## cubic Fe(110) contact on trigonal CaCd2Sb2(10-11)
ML-r²SCAN+rVV10 with HSE06 band edges results
remark: this method failed a lab check
n-type Schottky barrier: 0.26 eV

## zirconium(IV) oxide (No. 29), niobium substituting for zirconium, in the growth that favours it most
ML-r²SCAN with HSE06 band edges results
remark: further charges may be stable
formation energy with the Fermi level at midgap: 0.10 eV

## PtGe on AlGaN2(000-1)
ML-DFT (r2SCAN) results
γ_int: 1.82 J m-2

## InCrWO6 (P-31c)
ML-DFT (r2SCAN) results
remark: without LO-TO splitting
highest optical phonon frequency at Γ: 815 cm-1

## AsBa2FO4 (No. 58)
ML-DFT (r2SCAN) results
effective mass of holes: 6.3 m_0

## cadmium diphosphide (No. 96), carbon substituting for phosphorus
an ML model of the study of a defect (r²SCAN, against HSE06's band edges) results
remark: further charges may be stable
energy of formation of the defect with the Fermi energy at the gap centre, in the growth limit that favours it: 2.16 eV

## cubic CoCr2O4(111)/rhombohedral Al4C3(0001)
ML-r²SCAN+rVV10 results
remark: this method failed a lab check
interface separation energy: 1.42 J m-2

## KCl(110) (rock salt type)–Ir(001) interface
ML-r²SCAN+rVV10 with HSE06 band edges results
n-type Schottky barrier: 2.92 eV

## LaScO3/LaSc0.25Y0.75O3 on SrSnO3(001)
an ML model of a dielectric-dependent hybrid+SOC results
remark: this method failed a lab check
ΔEv (LaScO3 relative to LaSc0.25Y0.75O3): 0.01 eV

## AlxGa1−xAs (x = 0.4375)/Si1−xGex (x = 0.9375) on Si(001)
ML-HSE06+SOC results
remark: this method failed a lab check
ΔEv (Al0.4375Ga0.5625As relative to Si0.0625Ge0.9375): -0.80 eV

## Ge5O16RuSi2 (No. 5)
ML-DFT (r2SCAN) results
electron effective mass m*: 16.8 m_0

## K2Mn3F8 (C2/m)
ML-hybrid DFT (HSE06) results
estimated energy band gap: 4.47 eV

## As27CaGa25Sn (No. 160)
ML-DFT (r2SCAN) results
effective mass of holes: 0.48 m_0

## amorphous N56Y44 oxide
ML-r²SCAN+rVV10 results
remark: a learned potential made the glass
Young's modulus: 66 GPa

## CaCrNpO10Rh3 (No. 2)
ML-r²SCAN+U results
electron effective mass m*: 9.1 m_0

## CuLiMgS4Sn(20-21) (No. 187)
an ML model of the study of adsorption in HSE06 (starting from r²SCAN's structures) results
oxygen adsorption energy calculated with the HSE06 hybrid functional: 1.52 eV

## NaF(110) (rock salt type)–Co(0001) interface
ML-r²SCAN+rVV10 results
remark: this method failed a lab check
work of interfacial separation per unit area: 0.61 J m-2

## Ge4Pd5Pt4 (No. 87)
ML-DFT (r2SCAN) results
plasma energy ħω_p: 3.79 eV

## hexagonal Pd2Si(10-10) contact on cubic ZnAl2O4(111), lattice match 2
ML-r²SCAN+rVV10 with HSE06 band edges results
remark: this method failed a lab check
n-type Schottky barrier: 2.85 eV

## Au2Ba3Sr2 (No. 12)
ML-DFT (r2SCAN) results
E_form: -0.48 eV/atom

## CrMo4O15 (No. 1)
ML-DFT (r2SCAN) results
high-frequency dielectric constant ε∞ (r2SCAN): 4.97

## As7IMn3O13 (No. 4)
ML-r²SCAN+U results
remark: without LO-TO splitting
highest optical phonon frequency at Γ: 844 cm-1

## Fm-3m Ag(111) on C2/m HgCdO2(11-1), fit 2
ML-r²SCAN+rVV10 with HSE06 band edges results
remark: this method failed a lab check
n-type Schottky barrier: 0.11 eV

## cubic Fe3O4(111) contact on trigonal SrMg2Bi2(0001)
ML-r²SCAN+rVV10 with HSE06 band edges results
remark: this method failed a lab check
n-type Schottky barrier: 0.71 eV